Formula & Symmetry & Theory & Result \\
\hline
Fe$_3$CoP$_3$Pt & R$\bar{3}$m, No. 166 & ML-r2SCAN & negative of the ratio of the real to the imaginary part of the permittivity at 633 nm 0.04 \\
MgRuGa$_3$ & Pm$\bar{3}$m, No. 221 & ML-r2SCAN & D(E$_F$) 0.331 per eV per atom \\
Fm$\bar{3}$m LaSe(100) with a Pnma Ni$_2$Si(101) overlayer & - & ML-r2SCAN+rVV10 & contact potential difference Φ(Ni$_2$Si) − Φ(LaSe) 2.68 eV \\
Cs$_4$SrO$_3$ & P$\bar{1}$, No. 2 & ML-r2SCAN shifted to the HSE06 gap & maximum theoretical PV efficiency for a 0.5-micrometer-thick absorber (direct absorption only) 2.6 % \\